Surrogate-model predictions

| compound | method | remark | work per unit area to separate the interface into two free surfaces [J/m²] |
|---|---|---|---|
| Cmcm YGe(111) on P4/mmm PdHg(110) | ML-predicted r2SCAN+rVV10 | - | 1.9 |
| Ta(100) deposited on LaZn₅(101̄0) | ML-predicted r2SCAN+rVV10 | - | 3.5 |
| Cu₂GeTe₃(010) deposited on TeO₃(112̄0) | ML-predicted r2SCAN+rVV10 | this method failed a lab check: work of separation | 1.3 |
| Mg₂Sn(110) deposited on Sr₂NBr(101̄4) | ML-predicted r2SCAN+rVV10 | - | 0.7 |
| LaCuO₃(112̄0) deposited on HfMo₂(110) | ML-predicted r2SCAN+rVV10 | - | 6.5 |
| ZrB₂(101̄1) deposited on BaAg₂(112) | ML-predicted r2SCAN+rVV10 | - | 1.8 |
| Y₂BiO₂(001) deposited on Li₃TaO₄(001) | ML-predicted r2SCAN+rVV10 | this method failed a lab check: work of separation | 1.3 |
| P63/mmc AuSn(10-11) on Fm-3m PbS(100) | ML-predicted r2SCAN+rVV10 | this method failed a lab check: work of separation | 0.8 |